A fitted model's guesses (not simulated directly)

compound & symmetry & theory & degree of transport spin polarisation [%] \\
\hline
VCo2Rh8 & C2/m & ML-r²SCAN & -11 \\